Estimated by a model fitted to DFT

compound, symmetry, system, functional, remark, result
HfZrO4, Pc, "substitutional Li on the Hf site and the Si_Hf substitutional defect side by side, an ordered alloy", ML-HSE06, -, "complex binding energy, Li_Hf(0) + Si_Hf(+1) → Li_Hf–Si_Hf(+1) 1.11 eV"
bixbyite In2O3, -, complex of C in place of one O atom and an O_i interstitial, estimated HSE06, -, binding energy for E_F pinned at the host's own trapped hole's level -0.45 eV
"crystalline InGaZnO4, with Ga and Zn ordered in rows", -, complex of substitutional As on the In sublattice and Fe in place of one Zn atom, estimated HSE06, -, binding energy for all-neutral constituents 0.12 eV
BN, -, "Cr atom at an interstitial site with charge +1, hexagonal", ML-estimated r2SCAN, -, activation energy for migration 0.31 eV
monoclinic HfO2, -, nearest-neighbor pair of a K atom at an interstitial site and a Si_Hf substitution, ML-predicted HSE06, -, reaction energy gain for Si_Hf(0) + K_i(+1) → Si_Hf–K_i(+1) 0.9 eV
wurtzite GaN, P63mc, Y on the Ga sublattice directly beside Mn substituting for Ga, estimated HSE06, shallow levels aren't counted, energy of the 0/-1 transition above the valence band top 1.76 eV
quartz-type GeO2, -, interstitial chlorine beside hafnium substituting for germanium, ML-predicted HSE06, shallow levels aren't counted, "0/-1 level, VBM-referenced 3.5 eV"
silicon, -, substitutional As on the Si sublattice paired with a Mn_i interstitial, ML-HSE06, shallow levels aren't counted, transition level above valence band (+1/0) 0.86 eV
ZrO2, -, "+1 state of interstitial N atoms, monoclinic", ML-r2SCAN, -, migration enthalpy 2.23 eV
4H-SiC, P63mc, W on C's site next to interstitial C, estimated HSE06, -, binding energy with the Fermi level at the valence band's top -1.44 eV
theta-Al2O3, C2/m, one Fe atom in an interstitial position with the F_O substitutional defect as its nearest neighbour, ML-HSE06, -, fixed-charge binding energy for F_O(+1) + Fe_i(+3) → F_O–Fe_i(+4) -1.51 eV
α-quartz SiO2, -, Zr_Si substitutional defect as a nearest neighbour of the Re-on-Si substitution, surrogate HSE06, -, binding energy for all-neutral constituents 0.36 eV